Properties predicted by machine learning for real and hypothetical materials (not calculations).

With ML-r2SCAN with HSE06 band edges, we obtain for S on the Zn site in Be2ZnCdS4 [C2/m] (remark: further charges may be stable) a transition level above valence band (+1/0) of 0.84 eV.

With ML-HSE, we obtain for F on Se's site in In2Se2S [I41md] (remark: further charges may be stable) a transition level above valence band (+1/0) of 1.71 eV.

With ML-HSE, we obtain for S on the As site in Sc3AsS3 [P41] (remark: further charges may be stable) a transition level above valence band (+1/0) of 0.91 eV.

Calculations on interstitial As in ZnSnAs2 [I-42d] with ML-HSE (remark: further charges may be stable) yield a transition level above valence band (+1/0) of 0.57 eV.